Estimates from a network trained on simulations for known or invented materials (not first-principles results)

compound, space group, method, result
Cs2MgZnP2, Ibam, ML-r²SCAN+rVV10, energy of formation -0.7 eV per atom
WOCl4(100), I4, ML-DFT-r2SCAN, surface energy 0.0 J/m²